ML estimates for materials that may not exist (not first-principles results)

[ML-r2SCAN+rVV10] Tl2GeTe3S (space group Cm): effective mass (holes) = 0.48 m₀
[ML-HSE06 with spin-orbit coupling where it matters, averaged at 300 K] Ta8Mn3Sb4O36 (space group P1): ⟨m_h*⟩ (HSE06) = 7.7 m₀
[ML-DFT (r2SCAN)] Sr₆Ta₂O₁₁ (space group P1, no. 1): effective mass (holes) = 11.0 m₀
[ML-r2SCAN+rVV10] C₁₅H₂₆Br₂N₂Zn (space group P1, no. 1): effective mass (holes) = 9.5 m₀
[ML-r2SCAN+rVV10] KCs₂SbBr₆ (space group R3, no. 146): effective mass (holes) = 7.2 m₀
[ML-r2SCAN+U] LiNiSnO4 (space group Imma): effective mass (holes) = 1.96 m₀
[ML-r2SCAN+rVV10] C₁₂H₃₆Cl₈N₆O₂Pd₃ (space group P-1, no. 2): effective mass (holes) = 18.5 m₀
[an ML model of a calculation of effective masses (r2SCAN on HSE06's structure, without spin-orbit coupling)] RbSbO₂ (space group C2/c, no. 15): average hole effective mass = 2.25 m₀
[ML-DFT (r2SCAN)] BiTa₂O₅N (space group P4₂/mnm, no. 136): effective mass (holes) = 1.36 m₀
[ML-r2SCAN+U] RaPtMoO6 (space group P42nm): effective mass (holes) = 3.23 m₀
[ML-HSE06 with spin-orbit coupling where it matters, averaged at 300 K, over all directions] Mg₅Te₄S (space group I-4, no. 82): ⟨m_h*⟩ (HSE06) = 1.09 m₀
[ML-DFT (r2SCAN)] NaBaAlWO₆ (space group P4/nmm, no. 129): effective mass (holes) = 1.96 m₀
[ML-DFT (r2SCAN)] InAlMoO6 (space group P42nm): effective mass (holes) = 1.87 m₀
[ML-DFT (r2SCAN)] SbWO4F (space group C2/m): effective mass (holes) = 2.00 m₀
[ML-DFT (r2SCAN)] Ta₂Co₂Sn₂Te₃Pb (space group F-43m, no. 216): effective mass (holes) = 1.27 m₀
[ML-DFT (r2SCAN)] K₄LiPu₃O₁₂ (space group Im-3m, no. 229): effective mass (holes) = 3.8 m₀